| compound | symmetry | theory | states at Fermi level [per eV per atom] |
|---|---|---|---|
| Al2CrNi9 | P42/mmc | ML-r2SCAN | 0.8 |
| U2Al5P3 | Ibam | ML-r2SCAN | 0.40 |